ML-r2SCAN meta-GGA predicts that triclinic Al3Tl4BiTe9 in P-1 has an electronic permittivity of 10.5.
ML-r²SCAN+rVV10 with HSE06 band edges gives a Ti (10-11) contact to NdSe2 (100) (remark: this method failed a lab check; 4f levels left out) an electron barrier of -0.26 eV.